Approximate values: calculated results with some random noise added.

The short answer is that the approximate r²SCAN+rVV10 W_sep for La2Si2O7 (011)/cubic LaAlO3 (110) is 1.55 J/m^2.
Result for ScF3 (110)/KPrO2 (0001), approximate r²SCAN+rVV10 level, W_sep: 0.4 J/m^2.
The W_sep obtained with approximate r²SCAN+rVV10 for ZrN (001) covered by Bi (0001) is 1.0 J/m^2.
Property: W_sep; system: ScNiBi (110)/MgO (100); approximate r²SCAN+rVV10 value: 0.11 J/m^2.
For a system consisting of Ta2Se3 (10-1)/tetragonal BaTiO3 (110) (remark: this method failed a lab check: work of separation), the approximate r²SCAN+rVV10 W_sep is 0.83 J/m^2.
The approximate r²SCAN+rVV10 data give the W_sep for InSb (110)/hexagonal BN (0001) as about 0.1 J/m^2.
Based on approximate r²SCAN+rVV10, the W_sep for Pm-3m MgPd(110) on Pa-3 PtP2(110) (remark: this method failed a lab check: work of separation) is estimated at 2.65 J/m^2.
For reference, the approximate r²SCAN+rVV10 W_sep for monoclinic Ga2O3 (100)/MnO2 (110) is about 0.38 J/m^2.
At the approximate r²SCAN+rVV10 level, the W_sep for Pm-3m ZrRh3(100) on I-42d AgInTe2(001) (remark: this method failed a lab check: work of separation) is 2.54 J/m^2.
For the W_sep of SrZn2P2 (0001)/Na2HgO2 (001), approximate r²SCAN+rVV10 yields about 0.4 J/m^2.
The predicted W_sep for NdTe (100)/TmMg (111), using approximate r²SCAN+rVV10, is 1.14 J/m^2.
Estimated W_sep for MoB2 (01−12) covered by CuAu (101) (approximate r²SCAN+rVV10): 2.7 J/m^2.
The W_sep that approximate r²SCAN+rVV10 assigns to MgI2 (0001)/AlAs (111)A is 0.24 J/m^2.
